Machine-learning estimates, not calculations

| Compound | Space group | Case | Functional | Result |
|---|---|---|---|---|
| m-ZrO2 | - | complex of a Re atom occupying a Zr site and Sc replacing a Zr atom | estimated HSE06 | Fermi-level-dependent binding energy at mid-gap 0.51 eV |
| bixbyite Sc2O3 | - | Hf_Sc substitutional defect next to In on the Sc sublattice | estimated HSE06 | binding energy, neutral complex from neutral partners 0.14 eV |
| InGaZnO4 | P2/m | Sc substituting for Ga and Na at a site normally held by In on neighbouring sites, an ordered alloy | ML-HSE06 | binding energy evaluated at mid-gap 0.02 eV |
| 4H-SiC | P63mc | Ga_C-I_C pair | ML-estimated HSE06 | association energy for Ga_C(-1) + I_C(0) → Ga_C–I_C(-1) 0.3 eV |
| molybdenite (MoS2) | P63/mmc | complex of nitrogen substituting for sulfur and zinc substituting for molybdenum | ML-predicted HSE06 | neutral complex dissociation energy 0.32 eV |
| wurtzite AlN | P63mc | complex of Li at an Al site and interstitial Mn | ML-estimated HSE06 | charge-conserving binding energy for Li_Al(0) + Mn_i(+2) → Li_Al–Mn_i(+2) 3.3 eV |
| diamond-cubic Ge | Fd-3m | sodium atom at an interstitial site next to a nickel interstitial | ML-estimated HSE06 | complex binding energy for total charge +1 0.09 eV |
| hexagonal GeO2 | - | Sc on Ge's site next to interstitial Cr | ML-predicted HSE06 | binding energy (positive if they attract) (between neutral defects) 4 eV |
| monoclinic HfO2 | P21/c | B_Hf-Sc_Hf pair | ML-HSE06 | pair binding energy at total charge 0 1.04 eV |
| c-Si | - | nearest-neighbor pair of substitutional palladium on the silicon sublattice and potassium in place of one silicon atom | ML-estimated HSE06 | binding energy (positive if they attract) (K_Si(-1) + Pd_Si(0) → K_Si–Pd_Si(-1)) 1.97 eV |
| wurtzite GaN | P63mc | Hf_Ga-N_Ga pair | ML-HSE06 | neutral-state association energy 1.82 eV |
| β-Ga2O3 | - | In in place of one Ga atom next to a Lu_Ga substitution | estimated HSE06 | binding energy (Fermi level at the host's own trapped hole's level) -0.02 eV |
| bixbyite In2O3 | Ia-3 | nearest-neighbor pair of a H interstitial and Al replacing an In atom | ML-HSE06 | E_B (neutral) 0.23 eV |
| α-Al2O3 | - | Sr_Al-F_i complex | ML-predicted HSE06 | binding energy for all-neutral constituents 1.34 eV |
| zinc-blende GaAs | - | I substituting for As paired with one Y atom in place of a host Ga atom at nearest-neighbour distance | ML-HSE06 | binding energy (positive if they attract) (I_As(+2) + Y_Ga(0) → I_As–Y_Ga(+2)) 0.18 eV |
| rhombohedral LaAlO3 | - | nearest-neighbor pair of the oxygen vacancy and potassium at an aluminum site | ML-estimated HSE06 | binding energy of the -1 complex 1.45 eV |
| beta-Si3N4 | P63/m | Ga atom occupying a N site next to Sn in place of one Si atom | estimated HSE06 | energy released by the reaction Ga_N(0) + Sn_Si(0) → Ga_N–Sn_Si(0) 0.54 eV |
| diamond | - | single Mo atom replacing C and N at a site normally held by C side by side | estimated HSE06 | binding energy (positive if they attract) (Mo_C(0) + N_C(0) → Mo_C–N_C(0)) 2.91 eV |
| low quartz (SiO2) | - | Zn_Si-Zn_Si pair | surrogate HSE06 | fixed-charge binding energy for Zn_Si(-1) + Zn_Si(-1) → Zn_Si–Zn_Si(-2) 0.5 eV |
| HfZrO4 | Pc | C_Zr-Co_i complex, an ordered alloy | estimated HSE06 | binding energy (attraction positive) for C_Zr(0) + Co_i(+1) → C_Zr–Co_i(+1) 1.63 eV |
| c-BAs | - | Br on As's site next to Ta on B's site | ML-HSE06 | pair binding energy (Br_As(+1) + Ta_B(+1) → Br_As–Ta_B(+2)) 0.45 eV |
| hexagonal La2O3 | - | V_O-Ni_i complex | ML-HSE06 | complex binding energy with E_F at the conduction band's bottom 0.74 eV |
| h-BN | P63/mmc | interstitial O atom with substitutional Ge on the B site as its nearest neighbour | ML-HSE06 | binding energy (positive if they attract) (Fermi level at the conduction band's bottom) -0.47 eV |
| sphalerite-type CdTe | - | I_Te substitution beside Ga in place of one Cd atom | surrogate HSE06 | binding energy in the neutral charge state -0.13 eV |
| rock-salt MgO | - | Al substituting for Mg next to Zr on the Mg site | surrogate HSE06 | stabilization energy of the pair in Al_Mg(+1) + Zr_Mg(+1) → Al_Mg–Zr_Mg(+2) -0.31 eV |
| wurtzite ZnO | - | In_Zn-Sr_Zn complex | ML-HSE06 | binding energy (positive if they attract) (In_Zn(+1) + Sr_Zn(0) → In_Zn–Sr_Zn(+1)) -0.03 eV |
| rutile SnO2 | - | first-neighbour pair formed by an empty Sn lattice site and one Mn atom in place of a host Sn atom | surrogate HSE06 | defect-pair binding energy for Mn_Sn(0) + v_Sn(-1) → Mn_Sn–v_Sn(-1) 1.28 eV |